Properties predicted by machine learning for real and hypothetical materials

monoclinic Ni3Sn4(001)/cubic CdSe(100) interface; ML-r2SCAN+rVV10 (remark: this method failed a lab check); ideal work of separation 1.00 J m-2
MgLi3Cs4SbTe3 in C2/m, no. 12, neutral missing tellurium atom (VTe), in the tellurium-rich limit; ML-r2SCAN+rVV10; formation energy E_f 4.38 eV
BiSr2KO5(110) surface in Immm, no. 71, from the bulk band edges; ML-DFT-HSE06; E_vac − E_VBM 5.38 eV
CdBeSe2 in Cmmm, interstitial Na; an ML model of the study of a defect (r2SCAN, against HSE06's band edges) (remark: further charges may be stable); E_form (mid-gap Fermi level, growth conditions favoring the defect) 0.93 eV
Ga6Ni5Ge4Pt2 in Cmmm, no. 65; ML-r2SCAN, from the Fermi surface; mean plasma frequency 5.15 eV
SmSnF7 in P21; ML-DFT-r2SCAN (remark: without LO-TO splitting); highest Γ-point phonon frequency 636 1/cm
Ir3Ni2Nd in P6/mmm, no. 191; ML-DFT-r2SCAN; plasma frequency ωp 4.61 eV
a-Si84Sb16; ML-DFT-r2SCAN (remark: a learned potential made the glass); dielectric constant κ (static) 16.4
Tl(0001) in contact with α-silicon nitride-type Si3N4(0001); ML-r2SCAN+rVV10 with HSE06 band edges; n-type barrier height 3.87 eV
β-Al0.25Ga1.75O3/β-Al0.5In0.5GaO3 on β-Al0.75In0.5Ga0.75O3(010); an ML model of a dielectric-dependent hybrid+SOC (remark: this method failed a lab check); CBM of β-Al0.5In0.5GaO3 relative to β-Al0.25Ga1.75O3 -0.25 eV
Ca4BeGa7O27B8F in R3, no. 146; ML-DFT-r2SCAN; predicted band-gap energy 4.83 eV
SnPt3Pd3Na2Si3 in Pm, no. 6; ML-DFT-r2SCAN; formation energy from the elements -0.62 eV per atom
interface of InP with Ge, pseudomorphic on Ge(110); ML-HSE06+SOC (remark: this method failed a lab check); CBM of Ge relative to InP 0.05 eV
Al in Fm-3m, dilute Rh solute; ML-DFT-r2SCAN; heat of solution ΔH_sol from the pure element -2.19 eV
HfPd3/H-terminated diamond(001); ML-r2SCAN with HSE06 band edges (remark: this method failed a lab check); n-type barrier height 4.74 eV
GdB6/Ge(001); ML-r2SCAN with HSE06 band edges (remark: this method failed a lab check; 4f levels left out); n-type barrier height 0.40 eV